Estimates for ideal, clean interfaces

[ML-r2SCAN+rVV10] VTc(111) deposited on Li(110): W_sep = 2.43 J/m2
[ML-r2SCAN+rVV10] Pna21 MgSiN2(010) on P63mc AlN(10-10): W_sep = 1.96 J/m2
[ML-r2SCAN+rVV10] Pd(110) deposited on Sr2B2O5(100) (remark: this method failed a lab check: work of separation): W_sep = 0.93 J/m2
[ML-r2SCAN+rVV10] LaZn5(10-10) deposited on InGaN2(100) [wurtzite (11-20)] (remark: this method failed a lab check: work of separation): W_sep = 2.42 J/m2